Surrogate-model predictions

{"compound": "CaAg(001) on an orthorhombic CsPbBr₃(010) substrate", "method": "ML-predicted r²SCAN+rVV10", "remark": "this method failed a lab check: work of separation", "work of separation W_sep [J/m^2]": 1.37}
{"compound": "InBr(010) on a ZrSiO₄(110) substrate", "method": "ML-predicted r²SCAN+rVV10", "work of separation W_sep [J/m^2]": 0.33}
{"compound": "RuO₂(101) on a La₁₀Si₈O₃(101̄0) substrate", "method": "ML-predicted r²SCAN+rVV10", "work of separation W_sep [J/m^2]": 3.03}
{"compound": "Fd-3m MgCu2(100) on P-31c Ti6O(10-10)", "method": "ML-predicted r²SCAN+rVV10", "work of separation W_sep [J/m^2]": 3.72}
{"compound": "Pm-3m NdCd(100) on P4/mmm Sr2Nb5O9(001)", "method": "ML-predicted r²SCAN+rVV10", "work of separation W_sep [J/m^2]": 1.88}
{"compound": "P63/mmc La(0001) on Pmn21 Cu2CdSiS4(010)", "method": "ML-predicted r²SCAN+rVV10", "remark": "this method failed a lab check: work of separation", "work of separation W_sep [J/m^2]": 1.44}
{"compound": "Cmce KO(110) on P21/c Ca3WO6(10-1)", "method": "ML-predicted r²SCAN+rVV10", "work of separation W_sep [J/m^2]": 0.77}
{"compound": "Cu₃VS₄(100) on a WO₃(001) substrate", "method": "ML-predicted r²SCAN+rVV10", "work of separation W_sep [J/m^2]": 0.54}
{"compound": "TiRu(100) on a BaAgP(0001) substrate", "method": "ML-predicted r²SCAN+rVV10", "remark": "this method failed a lab check: work of separation", "work of separation W_sep [J/m^2]": 1.07}
{"compound": "ScSe(100) on a Si(100) substrate", "method": "ML-predicted r²SCAN+rVV10", "remark": "this method failed a lab check: work of separation", "work of separation W_sep [J/m^2]": 2.08}
{"compound": "NbGe₂(101̄0) on a Fe₂B(101) substrate", "method": "ML-predicted r²SCAN+rVV10", "work of separation W_sep [J/m^2]": 3.43}
{"compound": "Pnma GdAlO3(110) on R-3c LaAlO3(10-11)", "method": "ML-predicted r²SCAN+rVV10", "work of separation W_sep [J/m^2]": 4.01}